Machine-learning estimates, not calculations

Formula	Symmetry	System	Functional	Migration barrier [eV]
ZnTe	-	O–vacancy pair moving on the Te sublattice, neutral charge state	ML-estimated r2SCAN meta-GGA	2
rutile SnO2	-	Ti diffusing interstitially, 2+ charge state	ML-predicted HSE06 hybrid DFT	1.3
monoclinic HfO2	-	S diffusing interstitially, neutral charge state	ML-predicted HSE06 hybrid DFT	1.73
4H-SiC	-	Mo diffusing interstitially, 2+ charge state	ML-estimated r2SCAN meta-GGA	2.98
ZnSe	-	Ti diffusing interstitially, 1+ charge state	surrogate r2SCAN meta-GGA	1.27
rhombohedral AlLaO3	-	Pd diffusing interstitially, 2+ charge state	ML-predicted r2SCAN meta-GGA	1.69
CaF2	Fm-3m	Ge migration by the vacancy mechanism, fluorite-type, on Ca's site, paired with a vacancy of Ca, charge -2	surrogate HSE06 hybrid DFT	1.72
tetragonal SnO	-	S–vacancy pair moving on the O sublattice, neutral charge state	ML-r2SCAN meta-GGA	2
zinc-blende ZnS	-	Y–vacancy pair moving on the Zn sublattice, 1- charge state	estimated r2SCAN meta-GGA	1.67
β-Si3N4	-	Cr diffusing interstitially, neutral charge state	ML-estimated HSE06 hybrid DFT	0.46
rutile GeO2	-	S diffusing interstitially, 2- charge state	estimated HSE06 hybrid DFT	0.75
ZrO2	P21/c	B migration by the interstitial mechanism, monoclinic, charge -1	ML-estimated HSE06 hybrid DFT	1.8
orthorhombic Si2N2O	-	Zn diffusing interstitially, 1+ charge state	ML-predicted r2SCAN meta-GGA	0.46
hcp Co	-	Cd–vacancy pair moving on the Co sublattice	ML-r2SCAN meta-GGA	0.9
zinc-blende BAs	-	Mo diffusing interstitially, 1+ charge state	surrogate HSE06 hybrid DFT	2.74
diamond-cubic C	-	O–vacancy pair moving on the C sublattice, neutral charge state	surrogate r2SCAN meta-GGA	6.35
hcp Ti	-	As–vacancy pair moving on the Ti sublattice	estimated r2SCAN meta-GGA	0.92
Si	-	Ti diffusing interstitially, 2+ charge state	ML-estimated HSE06 hybrid DFT	1.63
GaN	-	Cr diffusing interstitially, 2+ charge state	ML-r2SCAN meta-GGA	1.46
cuprite Cu2O	-	Ti diffusing interstitially, 4+ charge state	ML-estimated r2SCAN meta-GGA	0.87
Ge	-	I–vacancy pair moving on the Ge sublattice, 2+ charge state	ML-estimated HSE06 hybrid DFT	1.55
TiO2	I41/amd	Ge migration by the interstitial mechanism, anatase, charge 0	ML-r2SCAN meta-GGA	0.94
zircon-type ZrSiO4	-	Sb diffusing interstitially, 1- charge state	ML-estimated HSE06 hybrid DFT	0.51
TiN	Fm-3m	P migration by the vacancy mechanism, rock-salt, on N's site, paired with a vacancy of N	surrogate r2SCAN meta-GGA	3.93